Properties predicted by machine learning for possibly hypothetical materials.

According to ML-r²SCAN, amorphous Mg65Si24Cu11 oxide (remark: a learned potential made the glass) has an ε(0) of 9.0.